These calculated values have been blurred a little, so none is exact

crystal	symmetry	system	functional	pairing energy (Ca_Zr′′ + v_O× -> (Ca_Zr-v_O)′′, positive = bound) [eV]
monoclinic ZrO₂	P2₁/c	calcium-vacancy pair (Ca_Zr–v_O)	approximate HSE	-0.4